# Estimates from a network trained on simulations for known or invented materials

ML-r²SCAN gives the beryllium cadmium tin phosphide BeCdSn₂P₄ (space group I-4) (remark: without LO-TO splitting) a top optical phonon of 507 cm-1.
ML-HSE06 + spin-orbit coupling predicts that the interface of GaP₁₋ₓSbₓ (x = 0.5) with InₓAl₁₋ₓP (x = 0.75) on Ge₀.₉₀₆₂₅Sn₀.₀₉₃₇₅(110) (remark: this method failed a lab check) has a hole barrier from the first layer into the second of 0.8 eV.
ML-r²SCAN gives a neutral Te vacancy defect in rubidium hafnium telluride Rb₂HfTe₃ (space group P2₁/c) (Te-rich conditions) a defect formation energy of 2.9 eV.
ML-r²SCAN gives intermetallic Mg₄InY (space group C2/c) a predicted band gap of 0.0 eV.